Surrogate-model predictions

Crystal; Symmetry; Case; Theory; Remark; Result
monoclinic hafnium(IV) oxide; -; Cu-F pair (Cu_i–F_O); surrogate HSE06; shallow levels aren't counted; transition level below conduction band (+3/+2) 3.62 eV
4H-carborundum; -; F-Fe pair (F_i–Fe_C); surrogate HSE06; shallow levels aren't counted; transition level below conduction band (+3/+2) 2.96 eV
cuprite (red copper oxide); -; C-Sr pair (C_i–Sr_Cu); estimated HSE06; shallow levels aren't counted; transition level below conduction band (+2/+1) 1.91 eV
HfZrO4; Pc; As on O's site next to Ta on Hf's site, an ordered alloy; surrogate HSE06; shallow levels aren't counted; transition level below conduction band (-2/-3) 0.3 eV
monoclinic zirconium(IV) oxide; -; Zr-F pair (Zr_i–F_i); ML-HSE06; shallow levels aren't counted; transition level below conduction band (+1/0) 0.76 eV
hexagonal germanium(IV) oxide; -; Na-Cu pair (Na_i–Cu_Ge); surrogate HSE06; shallow levels aren't counted; transition level below conduction band (+1/0) 4.74 eV
wurtzite gallium mononitride; P63mc; K-Hf pair (K_Ga–Hf_Ga); ML-HSE06; shallow levels aren't counted; transition level below conduction band (+1/0) 2.45 eV
rutile tin(IV) oxide; -; Te-Cl pair (Te_O–Cl_O); surrogate HSE06; shallow levels aren't counted; transition level below conduction band (+3/+1) 1.88 eV
zircon-type ZrSiO4; -; N-Fe pair (N_O–Fe_Zr); ML-estimated HSE06; shallow levels aren't counted; transition level below conduction band (-2/-3) 1.46 eV
h-boron nitride; -; Ni-Si pair (Ni_i–Si_B); estimated HSE06; shallow levels aren't counted; transition level below conduction band (+1/0) 2.34 eV